ML estimates for possibly hypothetical materials (not calculations).

According to ML-r2SCAN, amorphous SiO2/HfO2 with a mixed-oxide dipole layer (50% Be, 50% V) (remark: a learned potential made the glass; this method failed a lab check; the HfO2 is largely crystalline) has a ΔV_th of -0.007 V.
At the ML-r2SCAN+rVV10 level, K1 Ni3 Zr4 (space group R-3m) shows a B_0 of 49.0 GPa.
At the ML-r2SCAN level, Au4 Ga2 Sn1 (space group Cmmm) shows an intraband plasma frequency of 6.57 eV.
According to ML-r2SCAN+rVV10, As2 Au4 K1 Rb1 S4 Te4 (space group I222) has a hole effective mass m_h* of 0.81 m_e.